These calculated values have been blurred a little, so none is exact

According to approximate HSE06, Sc replacing a Hf atom next to a Sr_Hf substitution in polar orthorhombic HfO2 (space group Pca21) (remark: the host may rearrange around Sc_Hf–Sr_Hf(+1); the host may rearrange around Sr_Hf(+1)) has a complex binding energy for total charge +1 of 0.32 eV.
According to approximate HSE06, the C_Si-H_i pair in 4H-SiC has a binding energy (positive if they attract) (between neutral defects) of 2.21 eV.
At the approximate HSE06 level, Ni at an interstitial site with substitutional Bi on the Si site as its nearest neighbour in diamond cubic Si (space group Fd-3m) shows a neutral binding energy of 0.5 eV.
According to approximate HSE06, a Mg_Zr substitution paired with Y at a Zr site in baddeleyite (ZrO2) has a neutral binding energy of 1.11 eV.
According to approximate HSE06, a complex of substitutional fluorine on the oxygen sublattice and lithium substituting for gallium in β-Ga2O3 has a binding energy of the neutral pair of 3.81 eV.